# Properties predicted by machine learning for possibly hypothetical materials

Al6Ge4O15 (space group R3, rhombohedral) was studied in ML-r2SCAN shifted to the HSE06 gap, where its zero-frequency electronic refractive index equals 1.8. BiCu3Te3 (space group R-3, rhombohedral) was studied in ML-r2SCAN+rVV10 shifted to the HSE06 gap, where its zero-frequency electronic refractive index equals 4.8. Within ML-r2SCAN shifted to the HSE06 gap, CaCr2O8Zn (space group R-3, rhombohedral) is found to have a zero-frequency electronic refractive index of 2.2. Within ML-r2SCAN shifted to the HSE06 gap, HO3Sb (space group P-1, triclinic) is found to have a zero-frequency electronic refractive index of 1.8. Within ML-r2SCAN+rVV10 shifted to the HSE06 gap, CsGaScS3 (space group Cmcm) is found to have a zero-frequency electronic refractive index of 2.3. Within ML-r2SCAN+rVV10 shifted to the HSE06 gap, C3H10Cl3NO3Ba (space group C2, monoclinic) is found to have a zero-frequency electronic refractive index of 1.6. Ba4Br2PSb (space group P2/m, monoclinic) was studied in ML-r2SCAN shifted to the HSE06 gap+SOC, where its zero-frequency electronic refractive index equals 2.4. AgAsPtS2 (space group Pnma, orthorhombic) was studied in ML-r2SCAN shifted to the HSE06 gap, where its zero-frequency electronic refractive index equals 3.8.